Approximate values: calculated results with some random noise added.

The value we adopt for the approximate PBE0 donor level (1+/0) above Ev of an oxygen divacancy in cubic Y2O3 is 4.8 eV.
Result for Be migration by the interstitial mechanism in TiO2 (P42/mnm, rutile, charge +2), approximate r2SCAN level, upper bound on the 3D migration barrier: about 1.3 eV.
Turning to Ba on Hf's site next to W on Hf's site in monoclinic HfO2 (P21/c) (remark: the host may rearrange around Ba_Hf–W_Hf(+3); the host may rearrange around Ba_Hf(+1); a lower state of Ba_Hf(+1) may be missing), the approximate HSE06 binding energy Eb (Fermi level at the host's own trapped hole's level, isolated defects minus complex) amounts to -0.37 eV.
Property: valence band step from KTaO3 to BaHCl; system: the PbFCl-type BaHCl(101)/perovskite KTaO3(110) heterojunction; approximate r2SCAN+rVV10 with HSE06 band edges value: about 1.3 eV.
